{"compound": "intermetallic SrZn3Co9Pd", "space_group": "Immm", "method": "ML-r2SCAN", "absorption of a small sphere in water (400 to 700 nm) [μm²/μm³]": 16.7}
{"compound": "Al6 Ca2 Cu3 Mg3 Sr1", "space_group": "P1", "method": "ML-r2SCAN", "absorption of a small sphere in water (400 to 700 nm) [μm²/μm³]": 14.6}